According to ML-r2SCAN+rVV10, indium oxide (110) covered by scandium digermanide (010) (remark: this method failed a lab check) has a work of separation of 2.46 J/m².